crystal & functional & remark & mean bond distance [Å] \\
\hline
amorphous Si80Ga20 oxynitride with 66% N & ML-r2SCAN+rVV10 & a learned potential made the glass & 1.76 \\
melt-quenched amorphous Ge18Te13S69 (at.%) & ML-r2SCAN+rVV10 & a learned potential made the glass & 2.26 \\
melt-quenched amorphous Ag21Se79 (at.%) & ML-r2SCAN+rVV10 & a learned potential made the glass & 2.57 \\
amorphous Ge71In22Mg7 oxide & ML-r2SCAN+rVV10 & a learned potential made the glass & 1.90 \\
melt-quenched amorphous Ge41Te49Se10 (at.%) & ML-r2SCAN+rVV10 & a learned potential made the glass & 2.65 \\
a-Zr44Pt31Ti7Si18 (at.%) & ML-r²SCAN & a learned potential made the glass & 2.97 \\
melt-quenched amorphous Ge32Sb15S53 (at.%) & ML-r2SCAN+rVV10 & a learned potential made the glass & 2.39 \\
a-Co58Fe27B15 (at.%) & ML-r²SCAN & a learned potential made the glass & 2.46 \\